{"formula": "Sn₂TiSe₃O₁₀", "sg": "P2₁/c", "xc": "ML-DFT-r2SCAN", "ion-clamped dielectric constant (r²SCAN)": 4.35}